# Neural-network predictions for materials that may not exist (not first-principles results)

At the ML-r2SCAN meta-GGA level, La2Al (space group Pnma) shows a bare plasma frequency ωpl of 2.43 eV.
At the ML-r²SCAN+rVV10 level, Mn₆Si₇Mo₁₅Pt (space group R3̄m) shows a bare plasma frequency ωpl of 2.33 eV.